# A fitted model's guesses for materials that may not exist (not calculations)

At the ML-r2SCAN with HSE06 band edges level, YGe on a β-Ga$_{2}$O$_{3}$ (001) substrate (remark: this method failed a lab check) shows a Schottky barrier height for electrons of -0.07 eV.
According to ML-HSE06, rubidium difluoroiodate [#1] has an estimated band-gap energy of 5.54 eV.
At the ML model of a dielectric-dependent hybrid+SOC level, the Ba$_{0.5}$Sr$_{0.5}$Hf$_{0.5}$Sn$_{0.5}$O$_{3}$/PbTiO$_{3}$ interface on a (001) SrZrO$_{3}$ substrate (remark: this method failed a lab check) shows a barrier height for electrons going from the first layer to the second layer of -2.76 eV.
According to ML-r2SCAN+rVV10, PdRu$_{3}$W$_{2}$S$_{14}$ [#166] has an estimated band-gap energy of 0.00 eV.